Estimates from a network trained on simulations (not first-principles results):

Calculations on ZnS(001) contacted by VPt2 with ML-r2SCAN yield an interfacial energy of 1.45 J/m².
Calculations on AgMoCrO3 [R3m] with ML-r2SCAN+U yield a predicted Eg of 0.87 eV.
Calculations on Ra2Ge5Si3O18 [P-6] with ML-r2SCAN yield an electronic dielectric constant of 2.97.
Calculations on Fe6Al2C [P4/mmm] with ML-r2SCAN yield a predicted Eg of 0.00 eV.